formula; symmetry; case; theory; remark; result
I41/amd ZrSiO4(110) on I41/amd TiO2(101); -; -; ML-r2SCAN+rVV10 with HSE06 band edges; -; valence band discontinuity ΔEv (positive if higher in ZrSiO4) -0.45 eV
FeBi2S4; C2/m; (100) surface, from the bulk band edges; ML-r2SCAN; -; ionization energy 4.43 eV
BeOs2O6; No. 136; single Be ↔ Os site swap, charge: 0; ML-r2SCAN; -; defect formation energy E_form of a closely spaced antisite pair 1.88 eV
Li2Ag3As3CO9; No. 61; -; ML-r2SCAN; -; effective mass of electrons 0.65 m_0
amorphous Ge24Sb9Si15Te52; -; -; an ML model of a learned potential; -; specific mass 4.99 g/cm3
BiFe2O4(OH); No. 144; -; ML-r2SCAN; -; low-frequency dielectric constant 28.8
K4HgSn2; No. 20; (010) face, from the bulk band edges; ML-r2SCAN+rVV10; -; ionization energy 2.20 eV
Au3VSe4; No. 215; vanadium vacancy defect (Va(V)); ML-r2SCAN+rVV10 with HSE06 band edges; further charges may be stable; (−1/0) CTL above the VBM 0.37 eV
La(001) on MoSi2(001) (molybdenum disilicide structure); -; -; ML-r2SCAN+rVV10; this method failed a lab check; W_sep 3.11 J/m²
aluminum arsenate (AlAsO4); No. 65; vacancy-mediated O self-diffusion, ion charge: -2, path: the easiest; ML-HSE06 on a learned potential's paths; -; migration barrier 1.65 eV
Ho2O2(CN2); No. 164; -; ML-r2SCAN; -; effective mass (holes) 2.67 m_0
Ge0.875Sn0.125/Si0.34375Ge0.65625 interface (substrate: Ge(001)); -; -; ML-HSE06 + spin-orbit coupling; this method failed a lab check; valence band discontinuity ΔEv (positive if higher in Ge0.875Sn0.125) 0.46 eV
La6Al2GeTe3O11; C2/c; -; ML-r2SCAN; -; predicted band gap 2.11 eV
calcium oxide (100) grown on cubic cadmium sulfide (110); -; -; ML-r2SCAN+rVV10; this method failed a lab check; W_sep 0.53 J/m²
anti-rutile-structured dititanium nitride (110) covered by tin(100); -; -; ML-r2SCAN+rVV10; this method failed a lab check; W_sep 2.71 J/m²
Fe2Pd4SeS3; No. 8; -; ML-r2SCAN; without LO-TO splitting; highest Γ-point phonon frequency 361 1/cm